Formula & Symmetry & Theory & Result \\
\hline
NaLi3TiTeSe3 & P21 & ML-HSE06 hybrid DFT & predicted minimum vertical gap between the valence and conduction bands 2.91 eV \\
CrSb & P63/mmc & ML-r2SCAN meta-GGA & maximum phonon gap width Δω$_{max}$ 15 cm^-1 \\